Estimates only: a machine-learned model predicted what each named method would give, and no value below is a calculation or measurement. Some random noise has been added.

The surrogate r²SCAN number for the film-substrate work of separation (including relaxation, with the impurity remaining on the surface where it is more stable) of the Sn(100)/AlF3(01-12) (rhombohedral trifluoride type) junction incorporating F at 0.50 monolayer coverage (remark: not checked against measurements) is 1.0 J/m^2.
Surrogate r2SCAN+rVV10 puts the relaxed work of separation for an overlayer of Nb(110) on TiN(110) (rock salt type) with an amount of H equivalent to 2/3 ML at the buried interface (remark: this method has passed no lab check, and failed one on pairs that react) at 3.26 J/m^2.
The binding energy (positive if they attract) (between neutral defects) obtained with surrogate HSE06 for Cd on Si's site next to Zn on Si's site in diamond cubic Si (Fd-3m) is about 1.31 eV.
The table lists the surrogate HSE06 binding energy E_b (isolated defects minus complex) for neutral defects for the boron–chlorine complex (B_Ga–Cl_N) in alpha-GaN as 2.23 eV.
For substitutional Be on the Si site at the interface of Gd (hcp) on Si(001) (remark: an idealized interface), the interface segregation energy at the surrogate r²SCAN level of theory is -2.4 eV.
The surrogate HSE06 data give the neutral-interstitial binding energy for a single S interstitial attached to a cluster of one C substituted next to a vacancy in diamond cubic Si (No. 227) as 5.2 eV.
The association energy (neutral defects, positive means attraction) obtained with surrogate HSE06 for a pair made of substitutional La and substitutional vanadium in diamond-cubic Ge (Fd-3m, cubic) is 2.5 eV.
Surrogate HSE06 | a vacancy decorated with two Zn and two C on adjacent substitutional sites in diamond-cubic Ge (Fd-3m) | cluster binding energy (isolated neutral vacancy and dopants minus the neutral cluster) | about 2.2 eV
Going by surrogate HSE06, the binding energy of the complex (neutral defects, positive = bound) for a pair made of Ni at an interstitial site and Ca-site Zr in cubic CaF2 should be 0.91 eV.
The surrogate HSE06 prediction for the stepwise interstitial binding energy of the defect in diamond-cubic Ge (Fd-3m) made by adding O at an interstitial site to a dopant-vacancy complex of composition AsV (remark: all defects neutral) is 1.6 eV.
With the surrogate r2SCAN+rVV10 functional, the relaxed work of separation (cost per unit area of detaching the film, with the impurity on the more favourable face) for the Ta(110)-on-Ni2Si(100) (Co2Si type) interface carrying 7.7 Ti atoms per square nanometre (remark: this method has passed no lab check, and failed one on pairs that react) works out to 4.8 J/m^2.
At the surrogate r²SCAN level, the work of separation for a layer of Au(111) on a substrate of NiGe(011) (MnP type) with 7.5 atoms/nm² of H sandwiched between them (remark: not checked against measurements) is 0.8 J/m^2.
Applied to the complex formed when Zr at an interstitial site joins a complex of one vacancy and four Bi on adjoining lattice sites in Ge, surrogate HSE06 gives the trapping energy (energy released when the neutral cluster binds one more neutral interstitial) as about 1.0 eV.
If you need the dopant segregation energy (best interface site relative to the semiconductor interior, negative if the interface is preferred) for Mg on a host lattice site at the interface of Si3Ge(001) with an overlayer of Al0.5Ca0.5O0.91N0.23 (remark: an idealized interface; a learned potential made the glass), surrogate r²SCAN gives about -1.8 eV.
For the segregation energy (dopant energy at the best interface site minus that inside the semiconductor) for Ti on Si(110) with one Cu atom in an interstitial position at the interface (remark: an idealized interface), the surrogate r²SCAN value is -1.9 eV.
